Within ML-r2SCAN+rVV10, a (0 1 0) slab of ordered ZnTe₀.₂₅S₀.₇₅ (space group Pmn2₁, orthorhombic) is found to have an ionization potential of 5.96 eV.
Within ML-r²SCAN, a (1 1 0) slab of sodium magnesium indium telluride NaMg₃InTe₅ (space group P2₁3, cubic) is found to have an ionization potential of 5.59 eV.
Within ML-r2SCAN+rVV10, a (1 1 0) slab of potassium strontium telluride K₂Sr₈Te₉ (space group P2/m, monoclinic) is found to have an ionization potential of 4.53 eV.
A (1 0 0) slab of AsInTe (space group Pbam, orthorhombic) was studied in ML-r²SCAN, where its ionization potential equals 5.19 eV.
Within ML-PBEsol, the (100) surface of Ra2TiO4 (space group Fmm2) is found to have an ionization potential of 3.00 eV.
Within ML-r²SCAN, a (1 0 0) slab of CrO₃Sb (space group Pnma, orthorhombic) is found to have an ionization potential of 5.05 eV.
Within ML-r²SCAN, a (0 1 0) slab of AmBaMgNbO₆ (space group Pc, monoclinic) is found to have an ionization potential of 3.99 eV.
Within ML-r2SCAN+rVV10, a (1 0 2) slab of AgCaFSe (space group P4/nmm, tetragonal) is found to have an ionization potential of 4.34 eV.
Within ML-r²SCAN, a (11-20) slab of ordered Mg₀.₅Cd₀.₅Se (space group R3m, rhombohedral) is found to have an ionization potential of 6.20 eV.
A (1 0 0) slab of As₄MnNb₄O₂₁ (space group P2/c, monoclinic) was studied in ML-r²SCAN, where its ionization potential equals 6.75 eV.
A (1 1 0) slab of ordered KGa₀.₅Al₀.₅Se₂ (space group I-42m, tetragonal) was studied in ML-r²SCAN, where its ionization potential equals 3.56 eV.
Within ML-r2SCAN+U, a (1 0 0) slab of As₆Co₆O₂₁Se₃W (space group C2/c, monoclinic) is found to have an ionization potential of 5.97 eV.